These calculated values have been blurred a little, so none is exact.

Result for a Ti-on-Hf substitution paired with a Sn-on-Hf substitution (Ti_Hf–Sn_Hf) in monoclinic HfO2, approximate DFT-r2SCAN level, E_bind (positive if bound) for (Sn_Hf–Ti_Hf) (q = -1) formed from Sn_Hf (q = 0) + Ti_Hf (q = -1): 0.16 eV.
At the approximate r2SCAN+rVV10 with HSE06 band edges level, the VBO (PtSeTe relative to BiI3) for a BiI3/PtSeTe heterobilayer (remark: this method failed a lab check: barrier for holes) is 1.7 eV.
With approximate r2SCAN (Ansatz, on a learned potential's structure, grain ang: 15, mesh ang: 32, relaxed ang: 10), the per-defect segregation energy for the W Σ3(111) GB, configuration 2, with a tight-site vacancy is about -4.0 eV.
With the approximate PBE0 functional, the (+2/+1) level relative to the valence band maximum for a Sr-on-La substitution paired with a N-on-O substitution (Sr_La–N_O) in rhombohedral LaAlO3 (R-3c, rhombohedral) (remark: the host may rearrange around N_O–Sr_La(+1)) works out to about 1.9 eV.
For reference, the approximate DFT-r2SCAN activation barrier for 3D migration (upper bound) for Si migration by the interstitial mechanism in Ga2O3 (C2/m, β-phase, charge +4) (remark: In r2SCAN a form with the displaced host atom further from the guest, or the host further rearranged, lies up to 0.2 eV below the lowest compact form) is about 2.7 eV.
Here the (0/−1) level relative to the valence band maximum for a C-on-N substitution paired with an Al-on-Si substitution (C_N–Al_Si) in Si2N2O (Cmc21, orthorhombic) is given by approximate DFT-HSE06 as about 0.88 eV.
Applied to the Cu(N) alloy at 500 K, approximate DFT-r2SCAN gives the lowest site segregation energy ΔE_seg as -0.94 eV.
[approximate DFT-r2SCAN] The lowest obtained energy ΔE_min at 5.68 Å defect spacing and charge -1, measured from the closest-pair configuration for a substitutional Si dopant paired with a substitutional B dopant (Si_Ge–B_Ge) in Ge is about -0.1 eV.
The work of separation without relaxation for the monolayer GaS/TiN(110) interface (remark: the sheet didn't stay whole), according to approximate r2SCAN+rVV10, is 1.32 J m⁻².
The ΔE_seg (In0.5Ga0.5P bulk → interface) for interfacial P-site Sb in the In0.5Al0.5P/In0.5Ga0.5P(001) heterostructure (1.55×10¹⁴ per cm²), according to approximate DFT-r2SCAN, is about 0.0 eV.
In this work, the CBO (BaAu2O4 relative to Y2Si2O7) for monoclinic Y2Si2O7(110) covered by tetragonal BaAu2O4(101) at the approximate r2SCAN+rVV10 with HSE06 band edges level is about -3.13 eV.
The approximate DFT-r2SCAN result for the (0 0 1) in-plane migration barrier of Ta_i migration in GaN (charge state +3) (remark: In r2SCAN a form with the displaced host atom further from the guest, or the host further rearranged, lies up to 0.2 eV below the lowest compact form) is 1.8 eV.
